Estimates, from a fitted model

# ML-estimated index n
Br6CsFeK3: 1.66
Al$_{0.74}$In$_{0.26}$As: 3.04
MnKCsO$_{2}$: 1.85
Ca$_{2}$RbSb$_{3}$O$_{10}$: 1.85
Ba$_{2}$PO$_{3}$N: 1.85
Rb$_{4}$Br$_{7}$: 1.73
CuLiBr$_{3}$ (Pnma, no. 62): 2.03
CrNaRbP$_{2}$O$_{9}$: 1.69